These calculated values have been blurred a little, so none is exact

At the approximate HSE06 level, interstitial Pt (Pt(i)) diffusion in ordered zinc-blende SiGe (F-43m) (q=0) shows a migration barrier in all three dimensions of 0.46 eV.
According to approximate HSE06, Al migration by the vacancy mechanism in ZnO (P63mc) (wurtzite, on Zn's site, paired with a vacancy of Zn, charge -1) has a barrier to migration along the (0 0 1) plane of 2.47 eV.